Ba2Ti3O8 (#15), (001) slab, from the bulk band edges by ML-HSE06 => IP 6.3 eV
amorphous Ga35Zn23Sn21Al21 oxide by ML-r2SCAN (remark: a learned potential made the glass) => static relative permittivity 12